ML-r2SCAN+U+rVV10 gives Fr2MoF6 in Fm-3m a predicted Eg (with SOC) of 1.88 eV.
ML-hybrid DFT (HSE06) gives Cs4Te4Zr in #121 a predicted Eg (with SOC) of 2.73 eV.
ML-DFT (r2SCAN) gives LuMgO8W2 in #13 a predicted Eg (with SOC) of 0.92 eV.
ML-hybrid DFT (HSE06) gives Na3LiF4 in Pm-3m a predicted Eg (with SOC) of 8.75 eV.
ML-hybrid DFT (HSE06) gives AgBiSTe in #12 a predicted Eg (with SOC) of 0.56 eV.
ML-DFT (r2SCAN) predicts that SeTi3 in #223 has a predicted Eg (with SOC) of 0.00 eV.
ML-DFT (r2SCAN) predicts that Th3Al4Sn2Sb6 in R-3m has a predicted Eg (with SOC) of 0.00 eV.
ML-r2SCAN+rVV10 predicts that BiOSTl in #129 has a predicted Eg (with SOC) of 0.59 eV.
ML-r2SCAN+rVV10 predicts that Al3Se2TeY6 in #12 has a predicted Eg (with SOC) of 0.00 eV.
ML-hybrid DFT (HSE06) predicts that AgClO6SeSr3 in #7 has a predicted Eg (with SOC) of 3.53 eV.
ML-r2SCANh predicts that Rb3WTe4 in P-43m has a predicted Eg (with SOC) of 0.91 eV.
ML-hybrid DFT (HSE06) gives AlCu3InO6 in #160 a predicted Eg (with SOC) of 2.52 eV.
ML-hybrid DFT (HSE06) predicts that HP7S24Ta2Tl2 in #15 has a predicted Eg (with SOC) of 2.50 eV.
ML-DFT (r2SCAN) gives AgAs6P2Sc4Sn2 in #164 a predicted Eg (with SOC) of 0.00 eV.
ML-hybrid DFT (HSE06) predicts that AuO8RbTe2 in #12 has a predicted Eg (with SOC) of 3.04 eV.
ML-hybrid DFT (HSE06) gives BiKS2 in #15 a predicted Eg (with SOC) of 1.72 eV.
ML-r2SCANh gives MgO4W in #13 a predicted Eg (with SOC) of 4.68 eV.
ML-hybrid DFT (HSE06) gives O9P2Th2 in #12 a predicted Eg (with SOC) of 6.78 eV.
ML-hybrid DFT (HSE06) gives O8V2W in #35 a predicted Eg (with SOC) of 2.24 eV.
ML-DFT (r2SCAN) gives C3Hf4N2W in #166 a predicted Eg (with SOC) of 0.00 eV.
ML-DFT (r2SCAN) predicts that GaNi2Ag2GeAu2 in F-43m has a predicted Eg (with SOC) of 0.00 eV.
ML-r2SCAN+rVV10 predicts that InGaI4 in Pnna has a predicted Eg (with SOC) of 2.15 eV.
ML-DFT (r2SCAN) gives Ba2Mg3 in #43 a predicted Eg (with SOC) of 0.00 eV.
ML-DFT (r2SCAN) gives Ga5Ru4Ti in #129 a predicted Eg (with SOC) of 0.00 eV.